Surrogate-model predictions for real and hypothetical materials (not first-principles results)

When IrNb(PO4)3 (space group P1) is calculated with ML-r2SCAN and HSE06, the total infrared intensity is 25205 km/mol.
When Ga4 Mn4 Pd11 Te6 (space group C2/m, No. 12) is calculated with ML-r2SCAN+rVV10, the cohesive energy with spin-orbit coupling is 3.90 eV/atom.
When glassy Si-Ca-O-N (cation ratio Si:Ca = 57:43, N/(N+O) = 0.1) is calculated with ML-r2SCAN with HSE06's shift (remark: a learned potential made the glass; this method failed a lab check), the refractive index at 633 nm is 1.669.
When Mn3CoAs3 (space group Pnma) is calculated with ML-r²SCAN, the interband ε2 (0.5 eV) is 45.2.